# A fitted model's guesses for known or invented materials (not first-principles results)

* amorphous SiO$_{2}$–HfO$_{2}$ dielectric stack incorporating a layer of Sc–P–O with cation fractions of 75% Sc and 25% P: ML-DFT (r2SCAN) (remark: a learned potential made the glass; this method failed a lab check; the HfO2 is largely crystalline) threshold shift -0.200 V
* amorphous SiO2/HfO2 with an oxide layer of 75% Te and 25% Zr: ML-DFT (r2SCAN) (remark: a learned potential made the glass; this method failed a lab check; the HfO2 is largely crystalline) threshold shift -0.718 V
* amorphous SiO2/HfO2 with an oxide layer of 75% Ag and 25% Ti: ML-DFT (r2SCAN) (remark: a learned potential made the glass; this method failed a lab check; the HfO2 is largely crystalline) threshold shift -0.859 V
* amorphous SiO$_{2}$–HfO$_{2}$ dielectric stack incorporating a layer of Nb–Pb–O with cation fractions of 50% Nb and 50% Pb: ML-DFT (r2SCAN) (remark: a learned potential made the glass; this method failed a lab check; the HfO2 is largely crystalline) threshold shift -0.504 V